Formula & Space group & Method & Result \\
\hline
cubic K$_{3}$BiS$_{3}$ & P2$_{1}$3, #198 & ML-r²SCAN and r²SCAN+rVV10 & electronic permittivity 3.9 \\
monoclinic NiMg$_{2}$V$_{2}$O$_{8}$ & P2$_{1}$/c, #14 & ML-HSE06, on the structure from r²SCAN+U & electronic permittivity 3.8 \\
triclinic Ca$_{2}$Y$_{3}$O$_{8}$ & P1, #1 & ML-r²SCAN+U and HSE06 & electronic permittivity 3.5 \\
ZnAl2SnAs4 & I-4 & ML-DFT (r2SCAN) & electronic permittivity by r2SCAN 10 \\
trigonal InReSbF$_{6}$ & P3, #143 & ML-r²SCAN+U+rVV10 and HSE06 & electronic permittivity 3.3 \\
orthorhombic CsAgI$_{2}$ & Cmc2$_{1}$, #36 & ML-r²SCAN and r²SCAN+rVV10 & electronic permittivity 3.8 \\
monoclinic NaI & C2/m, #12 & ML-DFT (r2SCAN) & electronic permittivity 3.0 \\
monoclinic GeAsSe & C2/m, #12 & ML-hybrid DFT (HSE06) & electronic permittivity 10 \\
monoclinic Ca$_{3}$BiBr$_{3}$ & P2$_{1}$/m, #11 & ML-DFT (r2SCAN) & electronic permittivity by r2SCAN 4.8 \\
rhombohedral Ca$_{3}$CdTe$_{4}$ & R$\bar{3}$m, #166 & ML-DFT (r2SCAN) & electronic permittivity by r2SCAN 7.0 \\
monoclinic LaAl$_{3}$SiAsP$_{5}$ & C2/c, #15 & ML-DFT (r2SCAN) & electronic permittivity 10 \\
trigonal Hf$_{3}$Sc$_{8}$W$_{4}$O$_{23}$ & P$\bar{3}$c1, #165 & ML-r²SCAN+U and HSE06 & electronic permittivity 5.2 \\
rhombohedral NaZnSb & R$\bar{3}$, #148 & ML-r²SCANh & electronic permittivity 10 \\
tetragonal Ac$_{2}$MgO$_{4}$ & I4/mmm, #139 & ML-DFT (r2SCAN) & electronic permittivity 4.3 \\
monoclinic K$_{2}$Ge(BrO$_{3}$)$_{6}$ & P2/m, #10 & ML-DFT (r2SCAN) & electronic permittivity 3.1 \\
orthorhombic Nb(S$_{2}$)(P$_{2}$S$_{6}$) & Cmce, #64 & ML-r²SCAN and r²SCAN+rVV10 & electronic permittivity 4.9 \\